The following values are all machine-learning estimates of the named functional's results, rather than calculations or measurements. Some random noise has been added.

ML-HSE06 | a vacancy left by a missing Ca atom as a nearest neighbour of Ba substituting for Ca in fluorite CaF2 | neutral complex binding energy | 0.4 eV
In the ML-HSE06 description of an extra Zn atom between lattice sites paired with the Si-on-O substitution at nearest-neighbour distance in bixbyite Y2O3 (remark: all defects neutral), the defect-defect binding energy is 3.89 eV.
For an extra Ru atom between lattice sites as a nearest neighbour of Cl at a site normally held by O in wurtzite BeO (remark: all defects neutral), ML-HSE06 gives the pair binding energy as -1.4 eV.
The ML-HSE06 value of the association energy (energy released on pairing, with all species neutral) for one Ti atom in an interstitial position adjacent to interstitial Cu in monoclinic HfO2 is 0.2 eV.
Here the defect-pair binding energy (all species neutral, positive for attraction) for a defect pair in LaAlO3 (R-3c) with the Sc_Al substitutional defect next to the vanadium interstitial is given by ML-HSE06 as 0.4 eV.
If ML-HSE06 is used for the Bi_O substitutional defect adjacent to interstitial Zn in litharge-type SnO, the resulting neutral-state binding energy is about 0.6 eV.
Within the ML-HSE06 approximation, the neutral-pair binding energy for the Sb-on-Cd substitution as a nearest neighbour of one Li atom in an interstitial position in zinc-blende CdTe takes the value 0.8 eV.
The ML-HSE06 value of the pairing energy (isolated neutral defects minus neutral pair, positive if bound) for TiO2 (P42/mnm) containing an interstitial C atom and the Re_Ti substitutional defect as nearest neighbours is 0.3 eV.
According to ML-HSE06, the defect binding energy (pair and separate parts all uncharged, positive means bound) for the P_O substitutional defect paired with one Cu atom in an interstitial position at nearest-neighbour distance in θ-Al2O3 equals 3.8 eV.
In the ML-HSE06 description of the nearest-neighbour configuration of one Ru atom in place of a host Ga atom and one vanadium atom in an interstitial position in InGaAs2, the association energy (energy released on pairing, with all species neutral) is 1.8 eV.
As for C on the Zn sublattice and the Au_i defect in adjacent positions in the wurtzite ZnO lattice, the defect binding energy (pair and separate parts all uncharged, positive means bound) with ML-HSE06 comes out at about 1.47 eV.
The value we adopt for the ML-HSE06 neutral binding energy (referenced to the two isolated neutral defects, positive if pairing is favoured) of one Nb atom in place of a host Cu atom next to the Re-on-Cu substitution in cuprite Cu2O is about 3.0 eV.
Within the ML-HSE06 approximation, the neutral complex binding energy for a complex of a vacancy on the La sublattice and an extra Pd atom between lattice sites at nearest-neighbour separation in hexagonal La2O3 takes the value 5.9 eV.
In ML-HSE06, the binding energy associated with a single Ti atom replacing Hf and the Mn_i defect side by side in HfO2 (P21/c) (remark: all defects neutral) is about 2.00 eV.
